formula; space group; functional; elastic constant (C33) [GPa]
Ba3Cu2Mg2; P-4m2; ML-r2SCAN meta-GGA; 28
Ca7Si2NbN9; P21/m; ML-r2SCAN meta-GGA; 195
Au9Ga2Al7Th21; R3m; ML-r2SCAN meta-GGA; 126
Ni3V5; Cmmm; ML-r2SCAN meta-GGA; 282
As2Se2O9; Cc; ML-r2SCAN meta-GGA; 82
InGa5Sc4; P4/mmm; ML-r2SCAN meta-GGA; 117
C13H8AgV3N4O3Cl2; P-1; ML-r2SCAN+rVV10; 35
MnGe4N6; Pnnm; ML-r2SCAN meta-GGA; 316
Pd14In2Zn3Ca; P-6m2; ML-r2SCAN meta-GGA; 197
PrMo6S8; R-3; ML-r2SCAN meta-GGA; 238
LaYTi2Sn2; Pmmm; ML-r2SCAN meta-GGA; 129
Sc8InZr2; C2/m; ML-r2SCAN meta-GGA; 104